Estimated by a model fitted to DFT

Compound  Functional  Remark  W_sep [J/m^2]
film of L12 CuAu3 (111) on monoclinic Ta2O5 (100)  surrogate r²SCAN+rVV10  this method failed a lab check: work of separation  0.85
Cmcm TaB(001) on Pbcn W2C(101)  surrogate r²SCAN+rVV10  -  5.34
film of tetragonal TaP (001) on cubic ThN (100)  surrogate r²SCAN+rVV10  -  2.82
film of hexagonal WC (10-11) on tetragonal BaSe3 (001)  surrogate r²SCAN+rVV10  this method failed a lab check: work of separation  2.51